Estimated by a model fitted to DFT

cubic ZrN(100) on top of fcc Rh(110) was studied in surrogate r²SCAN+rVV10, where its ideal work of separation equals 3.47 J/m².

Within surrogate r²SCAN+rVV10, hexagonal MoTe2(0001) on top of rhombohedral Sr3P2O8(0001) is found to have an ideal work of separation of 0.3 J/m².

WC-type ZrTe(10-10) on top of rhombohedral Ba2BiSbO6(11-20) was studied in surrogate r²SCAN+rVV10 (remark: this method failed a lab check: work of separation), where its ideal work of separation equals 0.43 J/m².

Within surrogate r²SCAN+rVV10, cubic ZnS(110) on top of cubic SiC2N4(110) is found to have an ideal work of separation of 0.36 J/m².